Machine-learning estimates, not calculations

According to ML-predicted r²SCAN+rVV10, a film of P42/mnm V8N(110) on P-3m1 Mg3Nb6O11(01-12) (remark: this method failed a lab check: work of separation) has a work of separation of 3.67 J/m².